Machine-learning estimates, not calculations

ML-estimated r2SCAN gives diffusing Cl interstitials in the +1 charge state in MgO (rock-salt) an energy barrier for diffusion (excluding formation) of 1.47 eV.
ML-estimated HSE06 gives a nearest-neighbor pair of Sc on the Zr site and substitutional Li on the Hf sublattice in Hf0.5Zr0.5O2 in hafnia's polar orthorhombic form, with Hf and Zr in alternate (001) planes (remark: shallow levels aren't counted) a ε(-1/-2) measured down from the conduction band edge of 4.11 eV.
ML-HSE06 predicts that one W atom in place of a host Ge atom in the first coordination shell of Be on the Ge sublattice in rutile GeO2 has a binding energy (positive if they attract) (between neutral defects) of 5.93 eV.
ML-estimated r2SCAN gives Ga_i(+3) in YF3 (Pnma) (orthorhombic) an energy barrier for diffusion (excluding formation) of 1.53 eV.
ML-estimated HSE06 gives manganese hopping via vacancies in SiC (P63mc) (4H, on Si's site, paired with a vacancy of Si, charge 0) a rate-limiting migration barrier of 5.16 eV.
estimated r2SCAN predicts that N-site Cl with an adjacent N vacancy with charge +3 in BN (zinc-blende) has a kinetic barrier to long-range diffusion of 6.89 eV.
ML-estimated HSE06 predicts that Be on C's site next to interstitial F in diamond has a binding energy (positive if they attract) (Be_C(-2) + F_i(-1) → Be_C–F_i(-3)) of -1.86 eV.
ML-predicted HSE06 gives Mg occupying one Ga site as a nearest neighbour of substitutional Hf on the Ga site in cubic GaP a binding energy for E_F pinned at the conduction band's bottom of 0.38 eV.
ML-estimated HSE06 gives a complex of a Zn_La substitution and a H_i interstitial in hexagonal La2O3 a binding energy (positive if they attract) (Zn_La(-1) + H_i(-1) → Zn_La–H_i(-2)) of 0.31 eV.
ML-estimated HSE06 gives the P_Te substitutional defect with Ta substituting for Zn as its nearest neighbour in ZnTe (F-43m) (remark: shallow levels aren't counted) a ε(0/-1) − E_V of 2.1 eV.
ML-estimated r2SCAN gives the interstitial C atom in the +4 charge state in ZnSe (zinc-blende) a kinetic barrier to long-range diffusion of 1.44 eV.
ML-predicted HSE06 gives a single Ge vacancy directly beside a single Sn atom replacing Ge in SiGe, ordered as zinc blende (the real alloy is random) a pair binding energy at total charge 0 of 0.46 eV.
ML-predicted r2SCAN predicts that Si-site Fe with an adjacent Si vacancy in NiSi2 (Fm-3m) (fluorite-type) has a migration barrier of 1.74 eV.
surrogate HSE06 gives Ga substituting for In and a single C interstitial on neighbouring sites in bixbyite In2O3 (remark: shallow levels aren't counted) a +1/0 thermodynamic level (from VBM) of 2.51 eV.
ML-estimated HSE06 predicts that the nearest-neighbour configuration of a single Fe atom replacing Al and the Sn_Al substitutional defect in rhombohedral LaAlO3 has a pair binding energy for a Fermi level at the conduction band's bottom of 0.14 eV.
surrogate HSE06 predicts that one Cu atom in an interstitial position paired with Pd substituting for Si at nearest-neighbour distance in silicon (remark: shallow levels aren't counted) has a transition level below conduction band (+1/0) of 0.66 eV.